Estimates for ideal, clean interfaces

Task: estimate the ML-estimated r²SCAN+rVV10 result for trigonal PtS$_{2}$ (0001) on trigonal SrZn$_{2}$P$_{2}$ (0001).
Answer: work of interfacial separation 0.45 J m⁻²

Task: estimate the ML-estimated r²SCAN+rVV10 result for monoclinic TaS$_{3}$ (10-2) on hexagonal ZnO (10-10) (remark: this method failed a lab check: work of separation).
Answer: work of interfacial separation 0.57 J m⁻²

Q: What does ML-estimated r²SCAN+rVV10 give for cubic LaNi$_{2}$ (100) on cubic Yb (100)?
A: The work of interfacial separation is 2.18 J m⁻².

Q: What does ML-estimated r²SCAN+rVV10 give for Fm-3m Pt(100) on Fd-3m MgAl2O4(110) (remark: this method failed a lab check: work of separation)?
A: The work of interfacial separation is 1.4 J m⁻².

Q: What does ML-estimated r²SCAN+rVV10 give for hexagonal LaSeF (10-10) on cubic LaAlO$_{3}$ (110)?
A: The work of interfacial separation is 1.04 J m⁻².

Task: estimate the ML-estimated r²SCAN+rVV10 result for orthorhombic perovskite SrRuO$_{3}$ (010) on hexagonal AuSn (0001).
Answer: work of interfacial separation 1.52 J m⁻²

Q: What does ML-estimated r²SCAN+rVV10 give for Pbam Y4C5(110) on Fm-3m HfC(100)?
A: The work of interfacial separation is 1.73 J m⁻².

Q: What does ML-estimated r²SCAN+rVV10 give for Fm-3m ThSe(100) on F-43m InP(100) (remark: this method failed a lab check: work of separation)?
A: The work of interfacial separation is 1.36 J m⁻².

Task: estimate the ML-estimated r²SCAN+rVV10 result for cubic Fe (110) on L-Mg$_{2}$NF (101) (remark: this method failed a lab check: work of separation).
Answer: work of interfacial separation 0.96 J m⁻²

Task: estimate the ML-estimated r²SCAN+rVV10 result for cubic KMgF$_{3}$ (100) on cubic ZnS (100).
Answer: work of interfacial separation 0.69 J m⁻²

Q: What does ML-estimated r²SCAN+rVV10 give for Fm-3m DyH2(110) on R-3 Mo3Te4(10-11)?
A: The work of interfacial separation is 1.34 J m⁻².

Q: What does ML-estimated r²SCAN+rVV10 give for Td-TaIrTe$_{4}$ (001) on full-Heusler Co$_{2}$FeAl (110)?
A: The work of interfacial separation is 1.26 J m⁻².

Q: What does ML-estimated r²SCAN+rVV10 give for C2/m Ni3Sn4(100) on Fm-3m SrF2(111) (remark: this method failed a lab check: work of separation)?
A: The work of interfacial separation is 0.62 J m⁻².

Task: estimate the ML-estimated r²SCAN+rVV10 result for oP$_{10}$-CrB$_{4}$ (001) on cubic TiIr$_{3}$ (110).
Answer: work of interfacial separation 4.59 J m⁻²

Q: What does ML-estimated r²SCAN+rVV10 give for cubic CsCl (100) on cubic SrTiO$_{3}$ (100)?
A: The work of interfacial separation is 0.47 J m⁻².

Task: estimate the ML-estimated r²SCAN+rVV10 result for rhombohedral Ni$_{3}$S$_{2}$ (01-12) on cubic ScAl$_{3}$ (110).
Answer: work of interfacial separation 3.47 J m⁻²

Task: estimate the ML-estimated r²SCAN+rVV10 result for Fm-3m TaC(100) on P21/c Ag2SiS3(001) (remark: this method failed a lab check: work of separation).
Answer: work of interfacial separation 0.75 J m⁻²

Q: What does ML-estimated r²SCAN+rVV10 give for inverse perovskite Ti$_{3}$InN (100) on CaF2-type NiSi$_{2}$ (110)?
A: The work of interfacial separation is 3 J m⁻².

Task: estimate the ML-estimated r²SCAN+rVV10 result for hexagonal LiO (0001) on hexagonal AlN (0001)B.
Answer: work of interfacial separation 2.54 J m⁻²

Q: What does ML-estimated r²SCAN+rVV10 give for orthorhombic MoGe$_{2}$ (001) on hexagonal Co (10-10)?
A: The work of interfacial separation is 3.48 J m⁻².

Q: What does ML-estimated r²SCAN+rVV10 give for rhombohedral Sb (0001) on high-temperature hexagonal BaAl$_{2}$O$_{4}$ (0001) (remark: this method failed a lab check: work of separation)?
A: The work of interfacial separation is 0.45 J m⁻².

Task: estimate the ML-estimated r²SCAN+rVV10 result for P63/mmc Mg(10-10) on C2/m ZnV2O6(10-1) (remark: this method failed a lab check: work of separation).
Answer: work of interfacial separation 2.28 J m⁻²

Q: What does ML-estimated r²SCAN+rVV10 give for tetragonal CaHCl (001) on tetragonal BaSrTi$_{2}$O$_{6}$ (110) [perovskite (100)]?
A: The work of interfacial separation is 0.69 J m⁻².

Task: estimate the ML-estimated r²SCAN+rVV10 result for hexagonal Pt$_{2}$Si$_{3}$ (0001) on antifluorite Rh$_{2}$P (111).
Answer: work of interfacial separation 3.57 J m⁻²